# Neural-network predictions for possibly hypothetical materials

Within ML-r²SCAN+rVV10 with HSE06 band edges, monolayer WSi2N4 on Ru(10-10) (remark: this method failed a lab check) is found to have an electron barrier of 0.64 eV.

Within ML-r²SCAN+rVV10 with HSE06 band edges, the AlF$_{3}$(11−20) (rhombohedral trifluoride structure)/Ga(010) interface is found to have an electron barrier of 2.17 eV.

Within ML-r²SCAN+rVV10, the PtCoO$_{2}$(11−20) (delafossite structure)/Na(110) interface (remark: this method failed a lab check) is found to have a work of separation of 2.00 J/m².

The (10-12) surface of Ti6ON (space group P-31c) was studied in ML-DFT (r2SCAN), where its surface energy equals 2.27 J/m².

Within ML-DFT (r2SCAN), a (10-11)-oriented surface of hexagonal Sc$_{5}$Zn$_{3}$ (space group P6$_{3}$/mcm) is found to have a work function of 3.33 eV.

orthorhombic Te$_{2}$Se$_{2}$O$_{3}$ (space group P2$_{1}$2$_{1}$2$_{1}$) was studied in ML-r²SCAN+rVV10, where its formation energy equals -0.61 eV per atom.

Within ML-r²SCAN+rVV10, the Hf-ended SrHfO$_{3}$(101) (orthorhombic perovskite structure)/Au(111) interface (remark: this method failed a lab check) is found to have a work of separation of 1.02 J/m².

Within ML-DD-RSH-CAM, Ni on Mg's site in SrMg3(CO3)4 (space group R32) (remark: further charges may be stable) is found to have a transition level above valence band (+1/0) of 2.43 eV.

Within ML-HSE06+SOC, InAlAs (In fraction 0.625)/GaAsSb (Sb fraction 0.1875) grown on In$_{0.625}$Al$_{0.375}$As(001) (remark: this method failed a lab check) is found to have a hole barrier from the first layer into the second of -0.50 eV.

orthorhombic BaGe$_{2}$PN$_{5}$ (space group P2$_{1}$2$_{1}$2$_{1}$) was studied in ML-G0W0 with spin-orbit coupling, where its estimated band gap equals 4.54 eV.

Within ML-DFT (r2SCAN), orthorhombic Ca$_{5}$Ga$_{2}$ (space group Ibam) is found to have a bulk modulus of 29.0 GPa.

Within ML-DFT-PBEsol, a (10-12)-oriented surface of hexagonal Sc$_{2}$GeC (space group P6$_{3}$/mmc) is found to have a work function of 3.10 eV.

amorphous SnO$_{2}$–In$_{2}$O$_{3}$–WO$_{3}$ (61.5 mol% SnO$_{2}$, 28.2 mol% In$_{2}$O$_{3}$, 10.3 mol% WO$_{3}$) was studied in ML-r²SCAN+rVV10 (remark: a learned potential made the glass), where its Young's modulus equals 111 GPa.

Within ML-DFT (r2SCAN), amorphous La$_{2}$O$_{3}$–SiO$_{2}$–Ta$_{2}$O$_{5}$ (55.1 mol% La$_{2}$O$_{3}$, 30.5 mol% SiO$_{2}$, 14.4 mol% Ta$_{2}$O$_{5}$) (remark: a learned potential made the glass) is found to have an estimated gap with tail states of 4.18 eV.

Within ML-DFT (r2SCAN), monoclinic Zr$_{3}$FeSn$_{5}$ (space group C2/m) is found to have a bulk modulus of 93 GPa.

Within ML-DFT (r2SCAN), Sr2HfRuO6 (space group I4/m) is found to have a formation energy of -2.83 eV per atom.